Estimated by a model fitted to DFT

compound & theory & work of separation [J/m2] \\
\hline
NbRh3(100) [Pm-3m] on MgCu2(100) [Fd-3m] & surrogate r2SCAN+rVV10 & 3.6 \\
P43212 Cu2S(101) on P4/nmm LaCuOS(001) & surrogate r2SCAN+rVV10 & 1.3 \\